Machine-learning estimates for materials that may not exist (not simulated directly).

rhombohedral Ca3Mo2O6N2 in R-3m | ML-HSE06 | predicted band gap: 4.31 eV